Estimated by a model fitted to DFT

At the ML-predicted HSE06 level, a Cl_Si substitution next to a Ga atom occupying a Si site in 4H-SiC (remark: shallow levels aren't counted) shows a thermodynamic charge transition level (-1/-2) from the valence band of 2.92 eV.
At the ML-HSE06 level, Be on Y's site next to interstitial Ni in C-type Y2O3 (remark: shallow levels aren't counted) shows a position of the +1/0 level above the VBM of 2.41 eV.
According to ML-estimated HSE06, a carbon atom occupying an oxygen site next to substitutional molybdenum on the lanthanum sublattice in hexagonal La2O3 (P-3m1) (remark: shallow levels aren't counted) has a transition level above valence band (+8/+7) of 1.37 eV.
At the ML-estimated HSE06 level, a C_i interstitial beside strontium in place of one aluminum atom in zinc-blende AlAs (F-43m) (remark: shallow levels aren't counted) shows a position of the 0/-1 level above the VBM of 0.9 eV.
According to ML-estimated HSE06, interstitial fluorine beside yttrium at a gallium site in wurtzite GaN (remark: shallow levels aren't counted) has a transition level above valence band (+1/0) of 0.62 eV.
According to estimated HSE06, a nearest-neighbor pair of interstitial N and a La_Ga substitution in InGaZnO4 (P2/m) (an ordered alloy) (remark: shallow levels aren't counted) has a ε(+1/0) above the valence band maximum of 1.73 eV.
At the ML-estimated HSE06 level, the 1NN complex of a single Hf vacancy with Zr substituting for O in Hf0.5Zr0.5O2 in hafnia's polar orthorhombic form, with Hf and Zr in alternate (001) planes (remark: shallow levels aren't counted) shows a transition level above valence band (-2/-3) of 4.68 eV.
According to ML-predicted HSE06, one Si atom in place of a host O atom in the first coordination shell of the La-on-Ge substitution in alpha-quartz GeO2 (remark: shallow levels aren't counted) has a transition level for +1/0 relative to the VBM of 3.64 eV.
According to ML-estimated HSE06, the nearest-neighbour configuration of Fe at a site normally held by La and Sn substituting for La in rhombohedral LaAlO3 (remark: shallow levels aren't counted) has a transition level for +3/+2 relative to the VBM of 0.15 eV.
According to ML-HSE06, P on the Si site beside Be on the Si site in β-Si3N4 (remark: shallow levels aren't counted) has a transition level above valence band (0/-1) of 0.9 eV.
At the ML-estimated HSE06 level, the Au_C-B_C pair in diamond (remark: shallow levels aren't counted) shows a E(-2/-3) − E_VBM of 5.2 eV.
At the ML-HSE06 level, the La_Mo-W_Mo pair in 2H-MoS2 (P63/mmc) (remark: shallow levels aren't counted) shows a location of ε(0/-1) above the valence band edge of 0.29 eV.